Surrogate-model predictions

At the ML-predicted r²SCAN+rVV10 level, a film of Pt(111) on MoSi₂(110) (molybdenum disilicide structure) (remark: this method has passed no lab check, and failed one on pairs that react) shows a work of interfacial separation per unit area of 4.2 J m-2.